Surrogate-model predictions

P4/mmm Ba2Nb5O9(001) on Ibam SiSe2(110) | estimated r2SCAN+rVV10 (remark: this method failed a lab check: work of separation) | work per unit area to separate the interface into two free surfaces 0.7 J/m²
P4/mmm NbIr(101) on Fm-3m BaSe(100) | estimated r2SCAN+rVV10 (remark: this method failed a lab check: work of separation) | work per unit area to separate the interface into two free surfaces 1.6 J/m²
ErMg(110) (Pm-3m)/Cs$_2$TeCl$_6$(110) (Fm-3m) stack | estimated r2SCAN+rVV10 (remark: this method failed a lab check: work of separation) | work per unit area to separate the interface into two free surfaces 2.5 J/m²
TaNi$_2$(001) (I4/mmm)/InAs(100) (F-43m) stack | estimated r2SCAN+rVV10 (remark: this method failed a lab check: work of separation) | work per unit area to separate the interface into two free surfaces 2.8 J/m²
R-3m PtTe(0001) on I41/amd Sn(110) | estimated r2SCAN+rVV10 | work per unit area to separate the interface into two free surfaces 0.7 J/m²
Rh(111) (Fm-3m)/Ca$_3$V$_2$O$_8$(100) (C2/m) stack | estimated r2SCAN+rVV10 (remark: this method failed a lab check: work of separation) | work per unit area to separate the interface into two free surfaces 1.1 J/m²
Pm-3m ScPt3(100) on P42/mnm ZnF2(110) | estimated r2SCAN+rVV10 (remark: this method failed a lab check: work of separation) | work per unit area to separate the interface into two free surfaces 1.4 J/m²
Th(100) (Fm-3m)/ZnSe$_2$(110) (Pa-3) stack | estimated r2SCAN+rVV10 (remark: this method failed a lab check: work of separation) | work per unit area to separate the interface into two free surfaces 3.2 J/m²
Fm-3m Pt(100) on I4/mmm Ba2ZnN2(001) | estimated r2SCAN+rVV10 (remark: this method failed a lab check: work of separation) | work per unit area to separate the interface into two free surfaces 1.7 J/m²
Ir$_3$Si$_4$(100) (Pnma)/Y$_2$Si$_2$O$_7$(110) (C2/m) stack | estimated r2SCAN+rVV10 (remark: this method failed a lab check: work of separation) | work per unit area to separate the interface into two free surfaces 1.3 J/m²
PbSe(100) (Fm-3m)/MgI$_2$(0001) (P-3m1) stack | estimated r2SCAN+rVV10 | work per unit area to separate the interface into two free surfaces 0.2 J/m²
F-43m ZnTe(111)A on C2/m Ga4GeO8(20-1) | estimated r2SCAN+rVV10 | work per unit area to separate the interface into two free surfaces 0.9 J/m²